Machine-learning estimates, not calculations

formula	symmetry	system	functional	remark	result
SiC	P63mc	vacancy-mediated nitrogen diffusion, 4H, on Si's site, paired with a vacancy of Si, charge -1	ML-r2SCAN	-	migration enthalpy 6.33 eV
α-Al2O3	-	1NN complex of Cl substituting for O with Cu at an interstitial site	ML-predicted HSE06	-	binding energy of the pair in charge state 0 1.28 eV
monoclinic ZrO2	P21/c	Ga_Zr-P_Zr pair	ML-HSE06	shallow levels aren't counted	E_C − ε(+2/+1) 4.68 eV
β-Ga2O3	-	nearest-neighbour configuration of the Ga vacancy and a vacancy left by a missing Ga atom	surrogate HSE06	-	binding energy (positive if they attract) (v_Ga(+1) + v_Ga(+1) → v_Ga–v_Ga(+2)) 0.78 eV
bulk 2H-WSe2	-	extra Ni atom between lattice sites immediately neighbouring substitutional S on the Se site	estimated HSE06	-	reaction energy gain for S_Se(0) + Ni_i(+1) → S_Se–Ni_i(+1) -0.04 eV
polar orthorhombic HfO2	-	I_int with charge +3	surrogate HSE06	-	rate-limiting migration barrier 1.78 eV
diamond cubic Si	Fd-3m	substitutional Mg on the Si site paired with a single Cl atom replacing Si at nearest-neighbour distance	ML-estimated HSE06	shallow levels aren't counted	transition level above valence band (+1/0) 0.88 eV
wurtzite ZnO	-	La_Zn substitutional defect next to the Ag_Zn substitutional defect	ML-predicted HSE06	-	binding energy of the neutral pair 1.94 eV